We used a machine-learned model to estimate what the named method would give for every value below; these are not calculations or measurements. Some random noise has been added.

For Si (Fd-3m) containing the Pd interstitial and the Ag_Si substitutional defect as nearest neighbours, the estimated HSE06 defect-pair binding energy (all species neutral, positive for attraction) is about 1.4 eV.
Using estimated HSE06, we find that the neutral-pair binding energy (positive when the pair is more stable than its separate neutral parts) for the Si vacancy in silicon after capturing Zr at an interstitial site is about 2.85 eV.
Checked the estimated HSE06 neutral-state binding energy for Al at an interstitial site next to the Co_i defect in germanium and got about 1.12 eV.
If you need the binding energy (energy released when two neutral defects form a neutral pair) for the Ge vacancy as a nearest neighbour of Co substituting for Si in SiGe, estimated HSE06 gives about 1.8 eV.
Turning to SiGe, ordered as zinc blende (the real alloy is random) containing an extra Ni atom between lattice sites and an interstitial Al atom as nearest neighbours, the estimated HSE06 pair binding energy (energy of the isolated neutral defects minus that of the neutral pair) amounts to 0.9 eV.
Q: What is the estimated HSE06 pair binding energy for Zn at an interstitial site with an extra H atom between lattice sites as its nearest neighbour in silicon (remark: all defects neutral)? A: 0.8 eV.
